formula	space group	system	functional	v_median of heat-carrying phonons [km/s]
SrPdSe2O8	P-1	evaluated at temperature T = 300 K	ML-r2SCAN+U	2.2